Estimated by a model fitted to DFT

Crystal  Functional  Remark  Work of separation (WoS) [J m-2]
tetragonal CoGa3(100) on top of orthorhombic Ba3P4(100)  ML-r2SCAN+rVV10  this method failed a lab check: work of separation  1.66